Within ML-r²SCAN, amorphous B56P20Ta14Cr10 (remark: a learned potential made the glass) is found to have a gravimetric density of 7.07 g cm⁻³.